crystal & functional & remark & predicted optical band gap Eg from the Tauc plot [eV] \\
\hline
glassy Al0.56Ca0.44OxNy (N/(N+O) = 0.37) & ML-r²SCAN with HSE06's shift & a learned potential made the glass; this method failed a lab check & 3.85 \\
amorphous Sb34Ge18Te48 & ML-r²SCAN with HSE06's shift & a learned potential made the glass; this method failed a lab check & 0.46 \\
glassy Si0.7Al0.3OxNy (N/(N+O) = 0.36) & ML-r²SCAN with HSE06's shift & a learned potential made the glass; this method failed a lab check & 5.45 \\
glassy Lu2O3-ZrO2-SiO2-Li2O (26.7 mol% Lu2O3, 26 mol% SiO2 and 10.3 mol% Li2O, balance ZrO2) & ML-r²SCAN with HSE06's shift & a learned potential made the glass; this method failed a lab check & 5.48 \\
glassy La0.69Si0.21Zr0.1OxNy (N/(N+O) = 0.09) & ML-r²SCAN with HSE06's shift & a learned potential made the glass; this method failed a lab check & 4.23 \\
glassy SiO2-Al2O3-B2O3-Na2O (14.8 mol% Al2O3, 9.7 mol% B2O3 and 4.5 mol% Na2O, balance SiO2) & ML-r²SCAN with HSE06's shift & a learned potential made the glass; this method failed a lab check & 6.97 \\
amorphous Ti33Sb12Si34S21 & ML-r²SCAN with HSE06's shift & a learned potential made the glass; this method failed a lab check & 1.92 \\
glassy Al2O3-HfO2-La2O3 (42.7 mol% Al2O3 and 9.9 mol% La2O3, balance HfO2) & ML-r²SCAN with HSE06's shift & a learned potential made the glass; this method failed a lab check & 5.92 \\